Surrogate-model predictions

Task: estimate the surrogate r²SCAN+rVV10 result for P6_3/mmc Tc(0001)/P6_3/mcm Ti5Si3(0001).
Answer: interface separation energy 4.92 J/m2

Task: estimate the surrogate r²SCAN+rVV10 result for F-43m GaAs(111)A/Fm-3m ThO2(111).
Answer: interface separation energy 1.2 J/m2

Task: estimate the surrogate r²SCAN+rVV10 result for I4/mmm WSi2(001)/P6/mmm TaB2(10-12).
Answer: interface separation energy 4.1 J/m2

Task: estimate the surrogate r²SCAN+rVV10 result for R-3m KHoS2(10-14) on P-4m2 InGaSb2(112) [zincblende (110)].
Answer: interface separation energy 0.5 J/m2

Q: What does surrogate r²SCAN+rVV10 give for Fm-3m Pt(111)/R-3m Y2C(10-14)?
A: The interface separation energy is 4.04 J/m2.

Q: What does surrogate r²SCAN+rVV10 give for Fm-3m ThN(110) on Pnnm CrB4(001)?
A: The interface separation energy is 2.59 J/m2.

Q: What does surrogate r²SCAN+rVV10 give for Fm-3m GeTe(110) on I-42d AgAlS2(101)?
A: The interface separation energy is 0.66 J/m2.

Task: estimate the surrogate r²SCAN+rVV10 result for Fm-3m BaF2(110)/Pm-3m Sr3BiN(110).
Answer: interface separation energy 0.74 J/m2

Task: estimate the surrogate r²SCAN+rVV10 result for Ibam SiSe2(010)/P4_2/ncm AuI(001).
Answer: interface separation energy 0.21 J/m2

Task: estimate the surrogate r²SCAN+rVV10 result for Fm-3m Co(111)/I4/m Zr5Te4(100).
Answer: interface separation energy 1.9 J/m2

Q: What does surrogate r²SCAN+rVV10 give for Pm-3m Cu3Au(100)/P-1 HfZrO4(001) [baddeleyite (001)] (remark: this method failed a lab check: work of separation)?
A: The interface separation energy is 1.47 J/m2.

Task: estimate the surrogate r²SCAN+rVV10 result for P4_2/mnm SnO2(101)/P6_3/mmc WS2(0001).
Answer: interface separation energy 0.42 J/m2

Q: What does surrogate r²SCAN+rVV10 give for P63/mmc Ru(10-11) on P-3m1 ThCu2P2(10-11) (remark: this method failed a lab check: work of separation)?
A: The interface separation energy is 3.08 J/m2.

Task: estimate the surrogate r²SCAN+rVV10 result for Pnma Sb2S3(101)/R-3m NaYS2(10-14).
Answer: interface separation energy 0.51 J/m2

Task: estimate the surrogate r²SCAN+rVV10 result for Fd-3m YIr2(110)/I222 Ag2BaSnSe4(001) (remark: this method failed a lab check: work of separation).
Answer: interface separation energy 2.12 J/m2

Task: estimate the surrogate r²SCAN+rVV10 result for Pnma Na2S5(110)/F-43m InP(110).
Answer: interface separation energy 0.48 J/m2